Estimated by a model fitted to DFT

We ran estimated r²SCAN+rVV10 on L21 Co2FeAl(110) on M'-GdTaO4(001) (remark: this method failed a lab check: work of separation) and found that its ideal work of separation (W_sep) is 1.1 J m⁻². We ran estimated r²SCAN+rVV10 on Mo(110) on Sr-ended SrSnO3(010) (orthorhombic perovskite structure) (remark: this method failed a lab check: a work of adhesion's change between two substrates) and found that its separation work is 1.2 J m⁻². We ran estimated r²SCAN+rVV10 on AuCu3-type TmIn3(110) on cubic yttrium dihydride (110) and found that its ideal work of separation (W_sep) is 1.6 J m⁻². When cubic lanthanum hexaboride (111) on hexagonal indium nitride (0001)B is calculated with estimated r²SCAN+rVV10 (remark: this method failed a lab check: work of separation), the ideal work of separation (W_sep) is 2.4 J m⁻². We ran estimated r²SCAN+rVV10 on Fm-3m Au(110) on Pnma TiB(001) and found that its ideal work of separation (W_sep) is 3.6 J m⁻². We ran estimated r²SCAN+rVV10 on trigonal tantalum hemicarbide (10-10) on fcc gold(111) and found that its ideal work of separation (W_sep) is 4.4 J m⁻². When cubic lanthanum tristannide (100) on tetragonal tantalum phosphide (001) is calculated with estimated r²SCAN+rVV10, the ideal work of separation (W_sep) is 3.7 J m⁻². We ran estimated r²SCAN+rVV10 on titanium aluminide (101) in contact with titanium monoboride (210) (FeB structure) (remark: this method has passed no lab check, and failed one on pairs that react) and found that its separation work is 4 J m⁻². We ran estimated r²SCAN+rVV10 on P-62m Pt2Ge(11-21) on I4/mmm TiGa3(101) and found that its ideal work of separation (W_sep) is 3.1 J m⁻². We ran estimated r²SCAN+rVV10 on Fm-3m Pt(110) on P-1 Ca2V2O7(001) (remark: this method failed a lab check: work of separation) and found that its ideal work of separation (W_sep) is 1.3 J m⁻². We ran estimated r²SCAN+rVV10 on α-Al(100) on orthorhombic molybdenum diphosphide (010) and found that its ideal work of separation (W_sep) is 1.6 J m⁻². When orthorhombic scandium monosilicide (111) on tetragonal Ta4N5(100) is calculated with estimated r²SCAN+rVV10, the ideal work of separation (W_sep) is 2.3 J m⁻². We ran estimated r²SCAN+rVV10 on rhombohedral barium hexafluorotitanate (10-10) on hexagonal cadmium selenide (11-20) and found that its ideal work of separation (W_sep) is 0.3 J m⁻². We ran estimated r²SCAN+rVV10 on fcc palladium(111) on hexagonal palladium silicide (11-21) and found that its ideal work of separation (W_sep) is 3.9 J m⁻². When tetragonal CoPt(001) on cubic hafnium carbide (100) is calculated with estimated r²SCAN+rVV10, the ideal work of separation (W_sep) is 3.2 J m⁻². We ran estimated r²SCAN+rVV10 on orthorhombic phosphorus pentoxide (100) on cubic RuGe(100) and found that its ideal work of separation (W_sep) is 0.4 J m⁻². We ran estimated r²SCAN+rVV10 on Cu3Au(111) on YF3(001) (β-YF3 structure) (remark: this method failed a lab check: a work of adhesion's change between two substrates) and found that its separation work is 0.6 J m⁻². When α-W(110) on CrB-type tantalum monoboride (010) is calculated with estimated r²SCAN+rVV10, the ideal work of separation (W_sep) is 6.4 J m⁻². When P6/mmm YB2(11-20) on P63/mmc Zn(10-10) is calculated with estimated r²SCAN+rVV10, the ideal work of separation (W_sep) is 2.3 J m⁻². We ran estimated r²SCAN+rVV10 on cubic AuZn(100) on rhombohedral molybdenum diboride (10-14) and found that its ideal work of separation (W_sep) is 3 J m⁻². We ran estimated r²SCAN+rVV10 on NaCl-type lanthanum bismuthide (100) on rhombohedral MgAl2Se4(0001) (remark: this method failed a lab check: work of separation) and found that its ideal work of separation (W_sep) is 0.3 J m⁻². We ran estimated r²SCAN+rVV10 on orthorhombic Ge2ON2(100) on orthorhombic gadolinium aluminate (100) and found that its ideal work of separation (W_sep) is 3.1 J m⁻². When trigonal lanthanum oxysulfide (01-11) on cubic rubidium oxide (110) is calculated with estimated r²SCAN+rVV10, the ideal work of separation (W_sep) is 0.7 J m⁻². When face-centered cubic silver(111) on tetragonal zirconium silicon selenide (001) is calculated with estimated r²SCAN+rVV10, the ideal work of separation (W_sep) is 0.8 J m⁻². When cubic BaNbO3(100) on hexagonal Ti2GaC(0001) is calculated with estimated r²SCAN+rVV10, the ideal work of separation (W_sep) is 2.8 J m⁻². When hexagonal zirconium(10-10) on NaCl-type holmium arsenide (100) is calculated with estimated r²SCAN+rVV10, the ideal work of separation (W_sep) is 2.2 J m⁻². We ran estimated r²SCAN+rVV10 on hexagonal strontium(0001) on cubic YIr2(100) and found that its ideal work of separation (W_sep) is 2.4 J m⁻². We ran estimated r²SCAN+rVV10 on F-43m TaRuSb(110) on Pna21 BiInO3(010) and found that its ideal work of separation (W_sep) is 2.6 J m⁻². We ran estimated r²SCAN+rVV10 on rhombohedral LiPb(11-20) on pyrochlore gadolinium stannate (110) (remark: this method failed a lab check: work of separation) and found that its ideal work of separation (W_sep) is 1.1 J m⁻². We ran estimated r²SCAN+rVV10 on molybdenum(110) in contact with calcium zirconate (001) (orthorhombic perovskite structure) (remark: this method failed a lab check: a work of adhesion's change between two substrates) and found that its separation work is 2 J m⁻². When tetragonal ditungsten boride (101) on kesterite CZTS(100) is calculated with estimated r²SCAN+rVV10 (remark: this method failed a lab check: work of separation), the ideal work of separation (W_sep) is 2.5 J m⁻². When monoclinic Ni3Sn4(20-1) on cubic lanthanum(100) is calculated with estimated r²SCAN+rVV10, the ideal work of separation (W_sep) is 2.8 J m⁻².